formula  space group  method  static dielectric constant
HgGa2As3H3Te  Cmc21  ML-HSEsol  11.0
BaPb2O5  Cm  ML-hybrid DFT (HSE06)  18.0
Al5P3Te3  P63  ML-r²SCAN and r²SCAN+rVV10  10.0
indium bismuth sulfide InBiS$_{3}$  Cmc2$_{1}$  ML-r²SCAN and r²SCAN+rVV10  25.7
gadolinium molybdenum oxide Gd$_{4}$Mo$_{4}$O$_{11}$  Pbam  ML-r²SCAN, with PBEsol+U's ε∞  19.6
Ba7Na6Al14Zn8S39  P-1  ML-DFT (r2SCAN)  10.7
strontium iron chromium oxide Sr$_{2}$FeCr$_{3}$O$_{8}$  P2$_{1}$  ML-r²SCAN+U and HSE06  14.3
Ge1 In1 S3  P-31m  ML-hybrid DFT (HSE06)  11.0
zirconium nickel oxide ZrNiO$_{3}$  Pbam  ML-hybrid DFT (HSE06)  23.7
TlY(SeO3)2  Pa-3  ML-DFT (r2SCAN)  13.6
lithium lutetium hafnium nitride Li$_{2}$LuHfN$_{3}$  Pbcn  ML-DFT (r2SCAN)  33.1
Hf1 O4 Se1  P2$_{1}$/m  ML-r²SCAN+D4  11.7